All results below come from a machine-learned surrogate that estimates what the named method would give; none is a calculation or measurement. Some random noise has been added.

Based on ML-predicted r2SCAN+rVV10, the relaxed work of separation (impurity left on the energetically preferred surface) for Sn(100) on rock salt-structured LiF(001) with N at 0.62 monolayer coverage between them (remark: this method failed a lab check: a work of adhesion's change between two substrates) is estimated at 0.30 J/m^2.
Question: For the In(101)/VSi-ended A15-structured V3Si(001) interface after the addition of 6.4 atoms/nm² of B (remark: this method has passed no lab check, and failed one on pairs that react), what is the relaxed film-substrate work of separation in ML-predicted r2SCAN+rVV10? Answer: 1.99 J/m^2.
Question: For Ni(111) bonded to Al2O3(100) (β-gallia type) with 6.1e14 atoms/cm² of N in between (remark: this method failed a lab check: a work of adhesion's change between two substrates), what is the work of separation in ML-predicted r2SCAN+rVV10? Answer: 0.3 J/m^2.
Method: ML-predicted r2SCAN+rVV10; property: impurity-modified work of separation; structure: a film of Al(111) on B-ended aluminium diboride-structured TaB2(0001) with Mg at a dose of 1.4e15 cm^-2 at the interface (remark: this method has passed no lab check, and failed one on pairs that react); value: 1.77 J/m^2.
The relaxed work of separation that ML-predicted r²SCAN assigns to FeB-structured TiSi(001) covered first with a sheet density of 8.5e14 Ti atoms per cm² and then with Ga(010) (remark: not checked against measurements) is 3.1 J/m^2.
The ML-predicted r²SCAN functional places the work of separation after relaxation for Pb(001) in contact with MnP-structured NiSi(011) across an interface containing B at 12.1 atoms per nm² (remark: not checked against measurements) at about 0.47 J/m^2.
Property: work of adhesion (energy per area to part the interface into relaxed surfaces, leaving the impurity where the energy is lower); system: Ca(111) on Al-ended 211 MAX-structured Ti2AlC(0001) with 11.4 atoms/nm² of H trapped beneath the film (remark: this method has passed no lab check, and failed one on pairs that react); ML-predicted r2SCAN+rVV10 value: about 1.3 J/m^2.
For the interface between Ag(001) and rutile-structured SnO2(101) containing 4.9 atoms/nm² of F (remark: this method failed a lab check: a work of adhesion's change between two substrates), the film-substrate work of separation (including relaxation, with the impurity remaining on the surface where it is more stable) at the ML-predicted r2SCAN+rVV10 level of theory is about 1.7 J/m^2.
The ML-predicted r²SCAN number for the relaxed separation work (lower of the values for leaving the impurity on the film or on the substrate) of the CuAu(101)/rhombohedral perovskite-structured LaAlO3(10-10) interface after the addition of 6.4 atoms/nm² of S (remark: not checked against measurements) is 0.3 J/m^2.
Method: ML-predicted r2SCAN+rVV10; property: work of separation (relaxed separated slabs minus the joined interface, per unit area, with the impurity on its preferred side); structure: Au(001) in contact with Fe2P-structured Pd2Si(0001) across an interface containing Cl at a dose of 9.2e14 cm^-2 (remark: this method has passed no lab check, and failed one on pairs that react); value: about 0.7 J/m^2.
